# ML estimates (not calculations)

Calculations on Y2NiCu3 intermetallic (Pmm2) with ML-r²SCAN yield an estimated electronic band gap of 0.00 eV.
Calculations on Zr2Zn2Cr2Co3 (P63/mcm) with ML-r²SCAN yield an estimated electronic band gap of 0.00 eV.
Calculations on Cs3As4OBr4Cl2F7 (P1) with ML-r²SCAN yield an estimated electronic band gap of 4.02 eV.
With ML-r²SCAN, we obtain for ZnAlON (P41) an estimated electronic band gap of 2.57 eV.
Calculations on Zr3Pd12Hg (P4/mmm) with ML-r²SCAN yield an estimated electronic band gap of 0.00 eV.
Calculations on the strontium nickel technetium oxide Sr7Ni4Tc6O21 (Pmm2) with ML-r2SCAN+U yield an estimated electronic band gap of 0.53 eV.
Calculations on Sc2AgAl3 (Fmmm) with ML-r²SCAN yield an estimated electronic band gap of 0.00 eV.
Calculations on the bismuth ruthenium oxide Bi2RuO6 (P4_2/mnm) with ML-r²SCAN yield an estimated electronic band gap of 0.00 eV.